Estimated by a model fitted to DFT

ML-r²SCAN+rVV10 predicts that orthorhombic Si$_2$CN$_4$(100) on tetragonal Ba$_2$HfS$_4$(001) has a work of separation of 0.67 J/m².

ML-r²SCAN+rVV10 gives cubic Cs$_2$TeBr$_6$(100) on tetragonal ZnGa$_2$Se$_4$(100) a work of separation of 0.16 J/m².

ML-r²SCAN+rVV10 predicts that TiSi(110) (FeB type) covered by Ru(0001) (remark: this method has passed no lab check, and failed one on pairs that react) has a work of separation of 4.26 J/m².

ML-r²SCAN+rVV10 predicts that monoclinic Cu$_2$SiS$_3$(010) on orthorhombic Sc$_2$S$_3$(001) has a work of separation of 1.24 J/m².

ML-r²SCAN+rVV10 gives cubic Co(111) on tetragonal TiAlN$_2$(001) [rock salt (100)] a work of separation of 2.96 J/m².

ML-r²SCAN+rVV10 predicts that tetragonal TiH$_2$(101) on orthorhombic Ni$_3$B(001) has a work of separation of 3.5 J/m².

ML-r²SCAN+rVV10 gives trigonal Ti$_3$O(0001) on orthorhombic Cs$_2$P$_3$(111) (remark: this method failed a lab check: work of separation) a work of separation of 1.76 J/m².

ML-r²SCAN+rVV10 gives hexagonal NbN(10$\bar{1}$0) on cubic Ir$_2$P(110) a work of separation of 2.2 J/m².